Surrogate-model predictions (not calculations).

When Si0.66B0.21Ca0.13O1.054N0.474 glass is calculated with ML-r2SCAN+rVV10 (remark: a learned potential made the glass), the density (d) is 2.50 g cm⁻³.
When Ge15Sb62Se23 glass is calculated with ML-r2SCAN+rVV10 (remark: a learned potential made the glass), the density (d) is 5.74 g cm⁻³.